Estimates, from a fitted model

K₂CeGe₂Mo₂C₁₇ is associated with an ML-estimated Debye temperature of 350 K.